Estimates from a network trained on simulations for materials that may not exist.

[ML-HSE06 + SOC] In0.375Ga0.625As0.125Sb0.875/InxGa1−xSb (x = 0.3125) interface, (001) orientation, at the in-plane lattice constant of InAs (remark: this method failed a lab check): CBO (In0.3125Ga0.6875Sb − In0.375Ga0.625As0.125Sb0.875) = 0.1 eV
[ML-HSE06 + SOC] GaAs1−xSbx (x = 0.875)/AlxGa1−xSb (x = 0.0625) interface, (110) orientation, at the in-plane lattice constant of InP (remark: this method failed a lab check): CBO (Al0.0625Ga0.9375Sb − GaAs0.125Sb0.875) = 0.0 eV
[ML-HSE06 + SOC] In0.5Ga0.5As0.8125P0.1875/In0.625Al0.375As0.875P0.125 interface, (001) orientation, at the in-plane lattice constant of InP (remark: this method failed a lab check): CBO (In0.625Al0.375As0.875P0.125 − In0.5Ga0.5As0.8125P0.1875) = 0.3 eV
[ML-HSE06 + SOC] InAs/InxGa1−xAs (x = 0.4375) interface, (001) orientation, at the in-plane lattice constant of GaSb (remark: this method failed a lab check): CBO (In0.4375Ga0.5625As − InAs) = 0.1 eV